Rough figures, taken from calculations and perturbed at random.

Within the approximate r2SCAN approximation, the lowest energy found relative to the nearest pair (charge -3, 4.48 Å apart) for the C-Ga pair (C_O–Ga_Hf) in ordered Hf₀.₅Zr₀.₅O₂ (Pc, modeled as an ordered alloy) takes the value about 0.46 eV.
In the approximate r2SCAN description of the Hf-N pair (Hf_Zr–N_O) in monoclinic ZrO₂, the lowest energy found relative to the nearest pair (charge -1, 3.88 Å apart) is about 0.11 eV.
Within approximate r2SCAN, the lowest energy found relative to the nearest pair (charge -2, 4.78 Å apart) for the Be-Be pair (Be_B–Be_B) in cubic BAs (F4̄3m) comes to -0.15 eV.
With approximate r2SCAN, the lowest energy found relative to the nearest pair (charge -2, 3.56 Å apart) for Ca on Al's site next to N on O's site in alpha-Al2O3 (R-3c) is -0.62 eV.
The lowest energy found relative to the nearest pair (charge -1, 3.3 Å apart) for the Cl-Li pair (Cl_O–Li_Ga) in monoclinic Ga₂O₃, according to approximate r2SCAN, is about 1.33 eV.
For the C-In pair (C_Ge–In_Ge) in diamond-cubic Ge (Fd3̄m), we find the approximate r2SCAN lowest energy found relative to the nearest pair (charge -1, 4.71 Å apart) to be 0.50 eV.
The predicted lowest energy found relative to the nearest pair (charge 0, 3.97 Å apart) for the F-N pair (F_O–N_O) in anatase (TiO₂), using approximate r2SCAN, is about -0.1 eV.
According to approximate r2SCAN, the lowest energy found relative to the nearest pair (charge -1, 4.71 Å apart) for a Ga-vacancy complex (Ga_Ge–V_Ge) in α-Ge equals about 0.3 eV.
Turning to the Sc-Sc pair (Sc_Hf–Sc_Hf) in monoclinic HfO₂ (P2₁/c), the approximate r2SCAN lowest energy found relative to the nearest pair (charge -2, 4.54 Å apart) amounts to about -0.04 eV.
The table lists the approximate r2SCAN lowest energy found relative to the nearest pair (charge 0, 4.7 Å apart) for the Ga-N pair (Ga_Mg–N_O) in rocksalt MgO as 1.12 eV.
According to approximate r2SCAN, the lowest energy found relative to the nearest pair (charge +4, 3.74 Å apart) for the C-vacancy pair (C_Ga–V_N) in hexagonal GaN (remark: C_Ga–v_N can rearrange into a lower defect) equals 2.06 eV.
Property: lowest energy found relative to the nearest pair (charge -2, 4.09 Å apart); system: the Ga-N pair (Ga_Hf–N_O) in ordered Hf₀.₅Zr₀.₅O₂ (Pc, modeled as an ordered alloy); approximate r2SCAN value: about -0.02 eV.
The value we adopt for the approximate r2SCAN lowest energy found relative to the nearest pair (charge -3, 4.54 Å apart) of the C-Y pair (C_O–Y_Zr) in ordered Hf₀.₅Zr₀.₅O₂ (Pc, modeled as an ordered alloy) is -0.26 eV.
